# Approximate values from a learned model for materials that may not exist (not simulated directly)

compound  space group  system  theory  defect formation energy [eV]
Na2InSbS4  #166  neutral missing sulfur atom (v_S), S-rich conditions  ML-DFT-r2SCAN  2.18